formula & symmetry & theory & atomic volume [Å3/atom] \\
\hline
Sc2Fe3Sb2Si3 & P4/mnc & ML-DFT (r2SCAN) & 16.3 \\